Surrogate-model predictions

Compound; Theory; Remark; W_sep [J/m2]
CuAl (10-1) [C2/m] grown on Ir (111) [Fm-3m]; ML-predicted r²SCAN+rVV10; -; 4.6
SiTe₂ (01-11) [P-3m1] grown on ThN (100) [Fm-3m]; ML-predicted r²SCAN+rVV10; -; 2
Ag₂SiO₃ (001) [P2₁2₁2₁] grown on LaBr₃ (11-20) [P6₃/m]; ML-predicted r²SCAN+rVV10; -; 0.8
Ag₂BaSnSe₄ (001) [I222] grown on Na₂HgO₂ (110) [I4/mmm]; ML-predicted r²SCAN+rVV10; -; 0.3
RbLuO₂ (0001) [R-3m] grown on AgAlSe₂ (110) [I-42d]; ML-predicted r²SCAN+rVV10; -; 0.3
AuSn₄ (010) [Ccce] grown on YZn (100) [Pm-3m]; ML-predicted r²SCAN+rVV10; -; 2.4
Hf₂Ge (112) [I4/mcm] grown on TmTl (111) [Pm-3m]; ML-predicted r²SCAN+rVV10; -; 2.9
P63/mmc Cr2AlC(10-10) on Pm-3m SrMg(100); ML-predicted r²SCAN+rVV10; -; 1.9
P63/mmc Hf(0001) on Pm-3m Rb3AuO(110); ML-predicted r²SCAN+rVV10; this method failed a lab check: work of separation; 1.3
MoSi₂ (001) [I4/mmm] grown on RbLaSe₂ (0001) [R-3m]; ML-predicted r²SCAN+rVV10; this method failed a lab check: work of separation; 0.3
PtSe₂ (0001) [P-3m1] grown on Ta (100) [Im-3m]; ML-predicted r²SCAN+rVV10; -; 3
LaPt₂ (110) [Fd-3m] grown on TiH₂ (101) [I4/mmm]; ML-predicted r²SCAN+rVV10; -; 2.3